Within ML-r2SCAN+rVV10, P4/mmm TiAl(101) on P42/nmc HfO2(100), fit 2 is found to have a minimum distance across the interface d_min of 1.93 Å.